| formula | space group | case | functional | ionisation energy [eV] |
|---|---|---|---|---|
| Ag2TiTe3 | Cmc21 | (100) surface plane, from the bulk band edges | ML-HSE06 | 5.32 |
| In2Se5 | I4/m | (110) surface plane, from the bulk band edges | ML-HSE06 | 6.04 |
| Ca2Ge2As3P | C2 | (011) surface plane, from the bulk band edges | ML-r2SCAN | 4.15 |
| Zn2P2Te6 | C2/m | (001) surface, from the bulk band edges | ML-r2SCAN+rVV10 | 5.19 |
| In3Nb2Cl9 | P63/mmc | (10-11) surface plane, from the bulk band edges | ML-r2SCAN+rVV10 | 5.11 |
| Rb4Ru2OCl10 | I4/mmm | (001) surface plane, from the bulk band edges | ML-r2SCAN+rVV10 | 5.23 |
| SrSb2Te4 | C2/m | (20-1) surface plane, from the bulk band edges | ML-r2SCAN | 4.92 |
| wurtzite-stannite Ag2ZnGeS4 | - | (010) surface plane, from the bulk band edges | ML-HSE06 | 5.99 |
| ordered Ta0.5Nb1.5O5 | P2/c | (001) surface plane, from the bulk band edges | ML-HSE06 | 9.36 |
| SbS2 | P21 | (001) surface, from the bulk band edges | ML-HSE06 | 5.46 |
| Ba2GeSb4S10 | P42/mbc | (110) surface plane, from the bulk band edges | ML-r2SCAN+rVV10 | 4.75 |
| Ba(OH)F | Pnma | (001) surface plane, from the bulk band edges | ML-HSE06 | 6.21 |